Surrogate-model predictions

compound, functional, work of separation [J/m²]
orthorhombic Ag3Sn (100) on cubic Ni (100), estimated r2SCAN+rVV10, 3.02